At the ML-r²SCAN+rVV10 level, neutral V(O) in monoclinic Sr4Ga2O7 (P21/c) (μ_O at the O-rich limit) shows a formation enthalpy of 4.52 eV.
At the ML-r2SCAN level, neutral V(C) in orthorhombic MnAm2C3 (Immm) (μ_C at the C-rich limit) shows a formation enthalpy of 0.81 eV.
According to ML-r2SCAN, a neutral Ra vacancy in K2RaNb2O7 (I4/mmm) (Ra-rich) has a formation enthalpy of 9.75 eV.
According to ML-r2SCAN, neutral V(Si) in hexagonal Zr3SiC2 (P63/mmc) (μ_Si at the Si-rich limit) has a formation enthalpy of 1.81 eV.
At the ML-r2SCAN level, neutral V(S) in rhombohedral ordered HgSe0.5S0.5 (R3m) (μ_S at the S-rich limit) shows a formation enthalpy of 1.18 eV.
According to ML-PBEsol, neutral V(N) in monoclinic Zr4Zn9In3N5 (Pm) (μ_N at the N-rich limit) has a formation enthalpy of 3.15 eV.
According to ML-r2SCAN, neutral V(Pt) in orthorhombic Pt3Te2 (Cmcm) (μ_Pt at the Pt-rich limit) has a formation enthalpy of 0.24 eV.
At the ML-r²SCAN+rVV10 level, neutral V(Se) in monoclinic Sr2LaSe3 (C2/m) (μ_Se at the Se-rich limit) shows a formation enthalpy of 5.31 eV.